Estimates from a network trained on simulations for possibly hypothetical materials (not first-principles results):

According to ML-r2SCAN+rVV10, amorphous Si60Al40 oxynitride with 24% N (remark: a learned potential made the glass) has a ρ of 2.76 g/cm³.
According to ML-r²SCAN, the cubic TiRh(100) surface [Pm$\bar{3}$m] has a surface energy of 2.21 J/m^2.
At the ML model of a dielectric-dependent hybrid+SOC level, SrHfO3/Ba0.5Sr0.5Hf0.25Ti0.75O3 on BaZr0.25Ti0.75O3(001) (remark: this method failed a lab check) shows a valence-band offset (SrHfO$_3$ minus Ba$_{0.5}$Sr$_{0.5}$Hf$_{0.25}$Ti$_{0.75}$O$_3$) of -0.65 eV.
According to ML-r2SCAN+rVV10, the rhombohedral CsRbB$_2$O$_4$(0001) surface [R$\bar{3}$m] has an IP of 3.89 eV.
According to ML-r²SCAN, the hexagonal NbCr$_2$C$_2$(10$\bar{1}$3) surface [P6$_3$/mmc] has a WF of 3.92 eV.
According to ML-PBEsol, triclinic Hf$_3$Ti$_6$Sb$_3$W$_{10}$C$_{16}$ [P1] has an electrical resistivity at 300 K of 73 μΩ-cm.
At the ML-r2SCAN with HSE06 band edges level, P on the S site in trigonal Bi$_2$In$_4$S$_9$ [P$\bar{3}$c1] (in the growth regime where the defect forms most readily) (remark: further charges may be stable) shows a formation energy ΔE$_f$ with the Fermi level at the center of the bandgap of 1.18 eV.
At the ML-PBEsol level, Er6Pt2B8ICl2 [P-1] (remark: 4f levels left out) shows an estimated E$_g$ of 0.00 eV.
At the ML-r2SCAN+rVV10 level, C4H10BrO [Pnma] shows a formation enthalpy of -0.32 eV atom⁻¹.
According to ML-r2SCAN+rVV10 with HSE06 band edges, Pd$_3$Sn(100) deposited on silicon disulfide (010) (remark: this method failed a lab check) has a Schottky barrier to the conduction band of 1.64 eV.
According to ML-r2SCAN+rVV10, germanium-tellurium-selenium-sulfur glass (35 at.% Ge, 12 at.% Te, 27 at.% Se and 26 at.% S) (remark: a learned potential made the glass) has a ΔE$_{form}$ of -0.18 eV atom⁻¹.
At the ML-r²SCAN level, ZrTi2C2 [R-3m] shows an electrical resistivity at 300 K of 25.3 μΩ-cm.